crystal  space group  case  theory  remark  transition level above valence band (+1/0) [eV]
HgZn2Te3  Cmc2_1  Te interstitial  ML-r2SCAN+rVV10 with HSE06 band edges  further charges may be stable  0.3
spinel ZnSc2O4  -  Zn-site Sm  ML-r2SCAN with HSE06 band edges  further charges may be stable; 4f levels left out  4.8
Nb3Ga2Te5  I-43m  H at an interstitial site  ML-r2SCAN with HSE06 band edges  further charges may be stable  0.8
AgCd2AlSe4  I-42m  Cd-on-Ag antisite defect  ML-DFT-HSE06  further charges may be stable  1.9
SrCuScSe2O  Cmcm  Sr-site Ga  ML-r2SCAN with HSE06 band edges  further charges may be stable  0.6
Ba2SiSb2As2  Fdd2  Ba vacancy  ML-DFT-HSE06  further charges may be stable  0.1
Sr2SF2  I4/mmm  S-site Br  ML-r2SCAN with HSE06 band edges  further charges may be stable  4.0
C9H7NO4Be  C2/c  O vacancy  ML-DD-RSH-CAM  further charges may be stable  3.1
RaGeO3  P212121  Br on Ge's site  ML-DFT-HSE06  further charges may be stable  2.3
In3AsP2  Cc  H at an interstitial site  ML-r2SCAN+rVV10 with HSE06 band edges  further charges may be stable  1.1
neodymium dititanate  P2_1  O interstitial  ML-r2SCAN with HSE06 band edges  further charges may be stable; 4f levels left out  1.1
C28H46Pb  P-1  H-site Sm  ML-r2SCAN with HSE06 band edges  further charges may be stable; 4f levels left out  2.1
Ca5W2N6  C2/m  W on N's site  ML-r2SCAN with HSE06 band edges  further charges may be stable  0.7
calcium titanate  R3m  O-site N  ML-r2SCAN with HSE06 band edges  further charges may be stable  1.7
CuBSe2  Pna21  Br on Se's site  ML-DFT-HSE06  further charges may be stable  1.3
YCuOSe  P4/nmm  Cu-site vanadium  ML-r2SCAN with HSE06 band edges  further charges may be stable  1.5
In2Te3  Cc  F on Te's site  ML-DFT-HSE06  further charges may be stable  0.8
palladium selenite  P2_1/m  Li at an interstitial site  ML-r2SCAN+rVV10 with HSE06 band edges  further charges may be stable  2.1
bixbyite lutetium oxide  -  O vacancy  ML-DFT-HSE06  further charges may be stable  3.9
magnesium silicon nitride  Pna2_1  N vacancy  ML-DFT-HSE06  further charges may be stable  3.8
Bi2S2O9  Pbcn  O interstitial  ML-DFT-HSE06  further charges may be stable  1.2
Ca2BiVO6  Cmc21  Bi vacancy  ML-r2SCAN with HSE06 band edges  further charges may be stable  1.1
AgUVO6  P2_1/c  U-site W  ML-DFT-HSE06  further charges may be stable  0.7
Al2GeTe  I-42d  Al-site Y  ML-r2SCAN+rVV10 with HSE06 band edges  further charges may be stable  0.2